Estimated by a model fitted to DFT

Calculations on the Nb(110)–NiSi(111) interface with surrogate r2SCAN+rVV10 (remark: this method has passed no lab check, and failed one on pairs that react) yield a work of separation of 4.21 J/m².

Calculations on a Ni₂Si(001)/SmSI(0001) stack with surrogate r2SCAN+rVV10 (remark: this method failed a lab check: work of separation) yield a work of separation of 0.51 J/m².

With surrogate r2SCAN+rVV10, we obtain for a Sb₂Te₃(0001)/cubic ZnS(111)A stack a work of separation of 0.28 J/m².

With surrogate r2SCAN+rVV10, we obtain for a NiSb(0001)/Co₂MnAl(111) stack a work of separation of 4.8 J/m².

With surrogate r2SCAN+rVV10, we obtain for a Pa(110)/Ta(100) stack a work of separation of 4.01 J/m².

Calculations on the La(111)–Mo₂N(101) interface with surrogate r2SCAN+rVV10 (remark: this method has passed no lab check, and failed one on pairs that react) yield a work of separation of 3.45 J/m².

Calculations on Ce(001) on BaWO4(101) (scheelite structure) with surrogate r2SCAN+rVV10 (remark: this method failed a lab check: a work of adhesion's change between two substrates) yield a work of separation of 0.81 J/m².

Calculations on a Ti₃Al(0001)/YH₂(111) stack with surrogate r2SCAN+rVV10 yield a work of separation of 2.31 J/m².

With surrogate r2SCAN+rVV10, we obtain for a V₃B₂(100)/CaF₂(110) stack (remark: this method failed a lab check: work of separation) a work of separation of 1.56 J/m².

Calculations on a TiAl(110)/Ni(111) stack with surrogate r2SCAN+rVV10 yield a work of separation of 4.46 J/m².

Calculations on Fm-3m Co(100) on R-3m Pt3Te4(0001) with surrogate r2SCAN+rVV10 yield a work of separation of 1.81 J/m².

With surrogate r2SCAN+rVV10, we obtain for P4/mmm NbIr(100) on P-3m1 HfTe2(0001) a work of separation of 1.58 J/m².

With surrogate r2SCAN+rVV10, we obtain for I4/mcm V5Si3(100) on P63/mmc Re(0001) a work of separation of 5.27 J/m².

Calculations on the In(101)–LaGaO₃(010) interface with surrogate r2SCAN+rVV10 (remark: this method failed a lab check: a work of adhesion's change between two substrates) yield a work of separation of 1.59 J/m².

Calculations on a Li(110)/Mg₂SiO₄(010) stack with surrogate r2SCAN+rVV10 (remark: this method failed a lab check: work of separation) yield a work of separation of 1.71 J/m².

With surrogate r2SCAN+rVV10, we obtain for an YAg(110)/Dy(0001) stack a work of separation of 2.02 J/m².

Calculations on a Pd₂₀Te₇(011̄2)/NdSF(001) stack with surrogate r2SCAN+rVV10 (remark: this method failed a lab check: work of separation) yield a work of separation of 1.01 J/m².

Calculations on P21/c Ag2SiS3(10-1) on P63/mmc WSe2(0001) with surrogate r2SCAN+rVV10 yield a work of separation of 0.26 J/m².

Calculations on Fm-3m HfB12(100) on Fd-3m La2Sn2O7(100) with surrogate r2SCAN+rVV10 (remark: this method failed a lab check: work of separation) yield a work of separation of 2.03 J/m².

Calculations on a TiRu(111)/TaNi₃(001) stack with surrogate r2SCAN+rVV10 yield a work of separation of 4.37 J/m².

Calculations on a Ba₂BiSbO₆(112̄0)/cubic CdSe(110) stack with surrogate r2SCAN+rVV10 yield a work of separation of 0.62 J/m².

With surrogate r2SCAN+rVV10, we obtain for I4/mmm TiAl3(001) on P21/c Pd7Se2(10-1) a work of separation of 4.06 J/m².

Calculations on a cubic La(100)/SrTl(100) stack with surrogate r2SCAN+rVV10 yield a work of separation of 1.91 J/m².

Calculations on a Pb(111)/ThRh₃(100) stack with surrogate r2SCAN+rVV10 yield a work of separation of 3.29 J/m².

Calculations on a Cd(0001)/Tm(0001) stack with surrogate r2SCAN+rVV10 yield a work of separation of 2.07 J/m².

With surrogate r2SCAN+rVV10, we obtain for I4/mmm Pt2Si(112) on P6/mmm NbB2(0001) a work of separation of 4.66 J/m².

Calculations on a Nb₃Pt(110)/RuAl(110) stack with surrogate r2SCAN+rVV10 yield a work of separation of 4.71 J/m².

With surrogate r2SCAN+rVV10, we obtain for a TiAl₃(001)/Ta(110) stack a work of separation of 4.67 J/m².

With surrogate r2SCAN+rVV10, we obtain for a MgPd(110)/Ir₂P(110) stack a work of separation of 3.08 J/m².

With surrogate r2SCAN+rVV10, we obtain for a TiTc(110)/TmIn₃(110) stack a work of separation of 3.11 J/m².

Calculations on a MnBi(101̄0)/cubic SrZrO₃(110) stack with surrogate r2SCAN+rVV10 (remark: this method failed a lab check: work of separation) yield a work of separation of 1.36 J/m².

Calculations on the Co(0001)–B-ended MoB₂(0001) interface with surrogate r2SCAN+rVV10 (remark: this method has passed no lab check, and failed one on pairs that react) yield a work of separation of 4.58 J/m².